# Estimates from a network trained on simulations for real and hypothetical materials (not first-principles results)

amorphous SiO2–HfO2 dielectric stack incorporating a layer of Ag–B–O with cation fractions of 75% Ag and 25% B | ML-DFT (r2SCAN) (remark: a learned potential made the glass; this method failed a lab check; the HfO2 is largely crystalline) | gate threshold voltage shift: -0.871 V
amorphous SiO2/HfO2 with an oxide layer of 75% Li and 25% Pa | ML-DFT (r2SCAN) (remark: a learned potential made the glass; this method failed a lab check; the HfO2 is largely crystalline) | gate threshold voltage shift: -0.787 V
amorphous SiO2–HfO2 dielectric stack incorporating a layer of Po–Sr–O with cation fractions of 75% Po and 25% Sr | ML-DFT (r2SCAN) (remark: a learned potential made the glass; this method failed a lab check; the HfO2 is largely crystalline) | gate threshold voltage shift: -0.943 V
amorphous SiO2–HfO2 dielectric stack incorporating a layer of Eu–Ag–O with cation fractions of 75% Eu and 25% Ag | ML-DFT (r2SCAN) (remark: a learned potential made the glass; this method failed a lab check; the HfO2 is largely crystalline) | gate threshold voltage shift: -0.689 V
amorphous SiO2–HfO2 dielectric stack incorporating a layer of Ag–La–O with cation fractions of 50% Ag and 50% La | ML-DFT (r2SCAN) (remark: a learned potential made the glass; this method failed a lab check; the HfO2 is largely crystalline) | gate threshold voltage shift: -0.872 V
amorphous SiO2/HfO2 with an oxide layer of 75% Pm and 25% Y | ML-DFT (r2SCAN) (remark: a learned potential made the glass; this method failed a lab check; the HfO2 is largely crystalline) | gate threshold voltage shift: -0.521 V
amorphous SiO2/HfO2 with an oxide layer of 75% Ga and 25% Li | ML-DFT (r2SCAN) (remark: a learned potential made the glass; this method failed a lab check; the HfO2 is largely crystalline) | gate threshold voltage shift: -0.296 V
amorphous SiO2–HfO2 dielectric stack incorporating a layer of Cs–Lu–O with cation fractions of 75% Cs and 25% Lu | ML-DFT (r2SCAN) (remark: a learned potential made the glass; this method failed a lab check; the HfO2 is largely crystalline) | gate threshold voltage shift: -1.739 V
amorphous SiO2/HfO2 with an oxide layer of 50% Lu and 50% Ho | ML-DFT (r2SCAN) (remark: a learned potential made the glass; this method failed a lab check; the HfO2 is largely crystalline) | gate threshold voltage shift: -0.285 V
amorphous SiO2–HfO2 dielectric stack incorporating a layer of Mg–P–O with cation fractions of 75% Mg and 25% P | ML-DFT (r2SCAN) (remark: a learned potential made the glass; this method failed a lab check; the HfO2 is largely crystalline) | gate threshold voltage shift: -0.314 V
amorphous SiO2–HfO2 dielectric stack incorporating a layer of Y–Mo–O with cation fractions of 75% Y and 25% Mo | ML-DFT (r2SCAN) (remark: a learned potential made the glass; this method failed a lab check; the HfO2 is largely crystalline) | gate threshold voltage shift: -0.318 V
amorphous SiO2–HfO2 dielectric stack incorporating a layer of B–Mg–O with cation fractions of 50% B and 50% Mg | ML-DFT (r2SCAN) (remark: a learned potential made the glass; this method failed a lab check; the HfO2 is largely crystalline) | gate threshold voltage shift: -0.281 V
amorphous SiO2/HfO2 with an oxide layer of 50% Ti and 50% Li | ML-DFT (r2SCAN) (remark: a learned potential made the glass; this method failed a lab check; the HfO2 is largely crystalline) | gate threshold voltage shift: -0.623 V
amorphous SiO2–HfO2 dielectric stack incorporating a layer of Sr–Zr–O with cation fractions of 50% Sr and 50% Zr | ML-DFT (r2SCAN) (remark: a learned potential made the glass; this method failed a lab check; the HfO2 is largely crystalline) | gate threshold voltage shift: -0.695 V
amorphous SiO2/HfO2 with a dipole layer of Sr oxide | ML-DFT (r2SCAN) (remark: a learned potential made the glass; this method failed a lab check; the HfO2 is largely crystalline) | gate threshold voltage shift: -1.148 V
amorphous SiO2–HfO2 dielectric stack incorporating a layer of Po–Ti–O with cation fractions of 75% Po and 25% Ti | ML-DFT (r2SCAN) (remark: a learned potential made the glass; this method failed a lab check; the HfO2 is largely crystalline) | gate threshold voltage shift: -0.826 V
amorphous SiO2–HfO2 dielectric stack incorporating a layer of V–La–O with cation fractions of 75% V and 25% La | ML-DFT (r2SCAN) (remark: a learned potential made the glass; this method failed a lab check; the HfO2 is largely crystalline) | gate threshold voltage shift: -0.323 V
amorphous SiO2–HfO2 dielectric stack incorporating a layer of Ti–Dy–O with cation fractions of 75% Ti and 25% Dy | ML-DFT (r2SCAN) (remark: a learned potential made the glass; this method failed a lab check; the HfO2 is largely crystalline) | gate threshold voltage shift: -0.125 V
amorphous SiO2/HfO2 with an oxide layer of 75% W and 25% Tb | ML-DFT (r2SCAN) (remark: a learned potential made the glass; this method failed a lab check; the HfO2 is largely crystalline) | gate threshold voltage shift: -0.210 V
amorphous SiO2–HfO2 dielectric stack incorporating a layer of Mg–Zr–O with cation fractions of 50% Mg and 50% Zr | ML-DFT (r2SCAN) (remark: a learned potential made the glass; this method failed a lab check; the HfO2 is largely crystalline) | gate threshold voltage shift: -0.186 V
amorphous SiO2–HfO2 dielectric stack incorporating a layer of Eu–V–O with cation fractions of 50% Eu and 50% V | ML-DFT (r2SCAN) (remark: a learned potential made the glass; this method failed a lab check; the HfO2 is largely crystalline) | gate threshold voltage shift: -0.274 V
amorphous SiO2–HfO2 dielectric stack incorporating a layer of Th–Ba–O with cation fractions of 75% Th and 25% Ba | ML-DFT (r2SCAN) (remark: a learned potential made the glass; this method failed a lab check; the HfO2 is largely crystalline) | gate threshold voltage shift: -0.715 V
amorphous SiO2/HfO2 with an oxide layer of 75% Rb and 25% Ta | ML-DFT (r2SCAN) (remark: a learned potential made the glass; this method failed a lab check; the HfO2 is largely crystalline) | gate threshold voltage shift: -1.589 V
amorphous SiO2–HfO2 dielectric stack incorporating a layer of Yb–Nd–O with cation fractions of 75% Yb and 25% Nd | ML-DFT (r2SCAN) (remark: a learned potential made the glass; this method failed a lab check; the HfO2 is largely crystalline) | gate threshold voltage shift: -0.349 V